# Neural-network predictions for known or invented materials

Calculations on Bi2Mo2O7 in C2/m with ML-r²SCAN yield a polaron mass for electrons of 1.5 m₀. With ML-r²SCAN, we obtain for Li8Bi4N2O15 in I4/mmm a predicted dE_g/d ln V of 1.7 eV.